glassy Te₈₄Si₁₁Sb₃B₂
functional: ML-r²SCAN+rVV10
remark: a learned potential made the glass
formation energy per atom: 0.07 eV/atom

amorphous Co54H29B17
functional: ML-r2SCAN meta-GGA
remark: a learned potential made the glass
formation energy per atom: 0.04 eV/atom

amorphous W32Te39P29
functional: ML-r²SCAN+rVV10
remark: a learned potential made the glass
formation energy per atom: -0.02 eV/atom

amorphous As12Se58Si20Te10
functional: ML-r²SCAN+rVV10
remark: a learned potential made the glass
formation energy per atom: -0.23 eV/atom

glassy Se₅₈Si₃₆Te₆
functional: ML-r²SCAN+rVV10
remark: a learned potential made the glass
formation energy per atom: -0.34 eV/atom

amorphous P63N20Hf17
functional: ML-r2SCAN meta-GGA
remark: a learned potential made the glass
formation energy per atom: -0.62 eV/atom

glassy Hf₀.₆₉Ba₀.₃₁O₁.₃₆N₀.₂₂
functional: ML-r²SCAN+rVV10
remark: a learned potential made the glass
formation energy per atom: -3.31 eV/atom

glassy La₀.₇₅Ba₀.₁₈Zr₀.₀₇O₁.₁₂N₀.₂₁
functional: ML-r²SCAN+rVV10
remark: a learned potential made the glass
formation energy per atom: -3.14 eV/atom